Estimates, from a fitted model

Columns: ML-estimated band-gap energy [eV]; ML-estimated bulk modulus K [GPa]; ML-estimated Debye characteristic temperature [K]; ML-estimated elastic modulus [GPa]
Tl2PbSe4Sn (C2/c): 1.0, 25.7, 135, 32
ZnO0.95C0.05: 3.2, 138, 421, 120
Cu2ZnGeO4: 1.8, 100, 333, 77
K2SiAs2S6: 2.3, 17.8, 213, 25
Cu6La5S7N4: 1.6, 88, 325, 110
RbCdAsS3: 2.5, 21.2, 185, 30
Ge0.37As0.63: 1.0, 35.5, 254, 58
Lu4Zr3O12: 5.2, 170, 472, 240
PbS0.9Se0.1: 0.45, 52, 187, 71
Y3In5S12: 1.8, 70, 283, 73
Ce8Bi2S15: 1.4, 67, 269, 80
Mg0.05VCd1.95BiO6: 2.7, 84, 295, 80
As4Ca9Se15: 1.9, 38.6, 232, 47
RbSmSiSe4: 2.6, 23.4, 178, 33
Ba2NdWO6: 1.3, 130, 340, 130
ZnBa3S2Cl4: 4.3, 37.3, 226, 47